Values estimated by a neural network (not calculations):

We ran ML-r2SCAN with HSE06 band edges on a chlorine substitutional on oxygen in Mo2O4(As2O7) in Pnma, orthorhombic (remark: further charges may be stable) and found that its donor level (+1/0) above Ev is 2.98 eV.
When amorphous Hf66Al34 oxynitride with 47% N is calculated with ML-r2SCAN+rVV10 (remark: a learned potential made the glass), the mass density ρm is 8.18 g/cc.
When the Cu_Fe + Fe_Cu antisite pair in Cu3CaFe2O8 in R-3m, rhombohedral (charge: 0) is calculated with ML-r2SCAN+U, the defect formation energy E_form of a closely spaced antisite pair is 0.11 eV.
When Pt4SnBa5Se2 in P4/nbm, tetragonal is calculated with ML-r2SCAN, the E_form is -1.27 eV/atom.
We ran ML-r2SCAN+rVV10 on Ag2TcBr6 in R-3, rhombohedral and found that its bulk modulus B0 is 22.2 GPa.
When Na4NiBr6In in Cm is calculated with ML-HSE06, the predicted bandgap is 1.95 eV.
When MgCd2S3 in Cmc2_1, orthorhombic is calculated with ML-DD-r2SCANH with spin-orbit coupling, the predicted bandgap is 3.62 eV.
We ran ML-r2SCAN+rVV10 on R-3m NaInS2 (10-14) grown on Pm-3m YbHg (100) (remark: this method failed a lab check) and found that its work of separation is 1.76 J/m^2.
We ran ML-r2SCAN+rVV10 on the (11-23) surface of Co2SbS in P-6m2 and found that its vacuum work function is 4.75 eV.
We ran an ML model of a dielectric-dependent hybrid with spin–orbit coupling on β-Sc0.5In0.25Ga1.25O3/β-Al0.25In0.25Ga1.5O3 on β-Ga2O3(010) (remark: this method failed a lab check) and found that its conduction band discontinuity ΔEc (positive if higher in β-Al0.25In0.25Ga1.5O3) is -0.33 eV.
When LaRh2 in contact with Si (111), with interfacial Te is calculated with ML-r2SCAN with HSE06 band edges (remark: this method failed a lab check), the ΦBn is 0.47 eV.
We ran ML-r2SCAN on a-Al2O3–SiO2–CaO (29.9 mol% Al2O3, 57.1 mol% SiO2, 13 mol% CaO) (remark: a learned potential made the glass) and found that its static relative permittivity is 6.40.
When the (012) surface of TiNb in P21/m is calculated with ML-r2SCAN, the vacuum work function is 4.16 eV.
We ran ML-r2SCAN on K2ZnCl2F2 in I4/mmm, tetragonal and found that its effective mass (holes) is 2.73 m₀.
We ran ML-r2SCAN+rVV10 on Au (001) in contact with W2C (111) (remark: this method failed a lab check) and found that its work of separation is 3.05 J/m^2.
When a-Te58Se36In6 is calculated with ML-r2SCAN with HSE06's shift (remark: a learned potential made the glass; this method failed a lab check), the predicted Tauc gap is 0.65 eV.
When Ba3CdTiWO9 in P6_3mc, hexagonal (300 K) is calculated with ML-r2SCAN, the isotope-pure lattice thermal conductivity (LTC) is 1.54 W/m·K.
When Sr2AlSbO5 in P-1, triclinic is calculated with ML-r2SCAN, the effective mass (holes) is 2.95 m₀.
We ran ML-r2SCAN on amorphous S oxynitride with 27% N (remark: a learned potential made the glass) and found that its energy of formation (E_form) is -1.55 eV/atom.
When Al0.9375In0.0625P/Ga0.4375Al0.5625As on Al0.25Ga0.75P(001) is calculated with ML-HSE06 with spin–orbit coupling (remark: this method failed a lab check), the valence band discontinuity ΔEv (positive if higher in In0.0625Al0.9375P) is -0.90 eV.
We ran ML-r2SCAN on K dissolved in Pd at 750 K and found that its Gibbs free energy of grain boundary segregation is -0.93 eV.
We ran ML-r2SCAN on a crystalline PtW/a-HfO2 stack, with 4.5 O/nm² at the interface (remark: a learned potential made the glass; this method failed a lab check) and found that its effective work function (EWF) is 4.98 eV.
We ran ML-r2SCAN and HSE06 on Nd6Gd2Os3C3O21 in Pnma, orthorhombic and found that its static εr is 15.8.
When Mn dissolved in Al at 450 K is calculated with ML-r2SCAN, the Gibbs free energy of grain boundary segregation is -0.10 eV.
When Ca3LaN3 in P4/mmm, tetragonal is calculated with ML-r2SCAN, the αV/3 at 300 K is 12.6 ×10⁻⁶ K⁻¹.
We ran ML-r2SCAN+rVV10 on F-43m YNiSb (110) grown on P4_2/mnm GeO2 (100) (remark: this method failed a lab check) and found that its work of separation is 1.60 J/m^2.
When SrCaNiN2 in Pnma, orthorhombic is calculated with ML-r2SCAN, the electron effective mass m* is 2.27 m₀.
When a missing sulfur atom in Li6Hg3As4S12 in R3, rhombohedral (growth conditions giving the lowest defect formation energy) is calculated with ML-r2SCAN with HSE06 band edges (remark: further charges may be stable), the ΔHf (EF = E_VBM + Eg/2) is 1.11 eV.
When Gd and Ga on each other's sites in Gd2CoGa8 in P4/mmm (charge: 0) is calculated with ML-r2SCAN, the defect formation energy E_form of a closely spaced antisite pair is 2.29 eV.
We ran ML-r2SCAN with HSE06 band edges on a hafnium substitutional on oxygen in Ga4GeO8 in C2/m, monoclinic (growth conditions giving the lowest defect formation energy) (remark: further charges may be stable) and found that its ΔHf (EF = E_VBM + Eg/2) is 3.15 eV.
We ran ML-r2SCAN+rVV10 on Ho12ZrInSb9Te5 in Pmmm (remark: 4f levels left out) and found that its predicted bandgap is 0.00 eV.
When PdCu2Bi in Pmmn, orthorhombic is calculated with ML-r2SCAN, the plasma frequency is 5.13 eV.